# Machine-learning estimates for possibly hypothetical materials (not calculations)

BaMgAu2Cu2 in P-3m1 by ML-r2SCAN meta-GGA -> universal anisotropy index 0.53
triclinic La4Sc2O9 in P1, no. 1 by ML-r2SCAN meta-GGA -> universal anisotropy index 0.230
monoclinic La2Co2SnGeC in Cm, no. 8 by ML-r2SCAN meta-GGA -> universal anisotropy index 1.43
cubic CaNbCr4 in F-43m, no. 216 by ML-r2SCAN meta-GGA -> universal anisotropy index 0.156
rhombohedral Nb2Zn3In5Ga5 in R-3m, no. 166 by ML-r2SCAN meta-GGA -> universal anisotropy index 0.47
orthorhombic Ba3CrN4 in Pbca, no. 61 by ML-r2SCAN meta-GGA -> universal anisotropy index 0.54
Mg6RhAg2 in Cmmm by ML-r2SCAN meta-GGA -> universal anisotropy index 2.74
rhombohedral Tl6GeF12 in R-3, no. 148 by ML-r2SCAN meta-GGA -> universal anisotropy index 1.18
CaLa3CdSiMo2As in I-4 by ML-r2SCAN meta-GGA -> universal anisotropy index 0.60
monoclinic WNi2 in C2/m, no. 12 by ML-r2SCAN+rVV10 -> universal anisotropy index 1.08
monoclinic Li4FeCuH8O8 in Pm, no. 6 by ML-r2SCAN meta-GGA -> universal anisotropy index 0.52
orthorhombic KBaAsO4 in Pnma, no. 62 by ML-r2SCAN meta-GGA -> universal anisotropy index 0.34